Predictions of a model fitted to DFT for possibly hypothetical materials (not first-principles results).

With an ML model of the study of adsorption in HSE06 (starting from r2SCAN's structures), we obtain for the (0001) surface plane of rhombohedral Zr8BAs3N4 in R-3m a HSE06 adsorption energy of H of -1.34 eV.